Surrogate-model predictions (not calculations).

Calculations on Al₂Fe₅Ni₉Pt₁₂ (space group No. 25) with ML-r²SCAN yield a predicted bandgap of 0.00 eV.

Calculations on strontium dioxide (space group No. 1) with ML-r2SCANh yield a predicted bandgap of 4.35 eV.

With ML-r²SCAN, we obtain for Ag₃Ni₁₃ (space group No. 187) a predicted bandgap of 0.00 eV.

With ML-r²SCAN, we obtain for Mg2Sn3 (space group Imma) a predicted bandgap of 0.00 eV.

Calculations on ZrTeSe₂ (space group No. 62) with ML-r2SCAN+rVV10 yield a predicted bandgap of 0.33 eV.

Calculations on Al3Cu9Ni8Rh4 (space group I-42m) with ML-r²SCAN yield a predicted bandgap of 0.00 eV.

Calculations on NbOBr₂Cl (space group No. 12) with ML-r2SCAN+rVV10 yield a predicted bandgap of 2.13 eV.

Calculations on Sr₉Ca₃B₄N₁₂ (space group No. 194) with ML-r2SCAN+rVV10 yield a predicted bandgap of 1.34 eV.